Surrogate-model predictions

At the ML-HSE06 level, the nearest-neighbour configuration of interstitial N and a single Co interstitial in monoclinic HfO2 (P21/c) shows a binding energy of the complex formed via Co_i(0) + N_i(-3) → Co_i–N_i(-3) of 0.57 eV.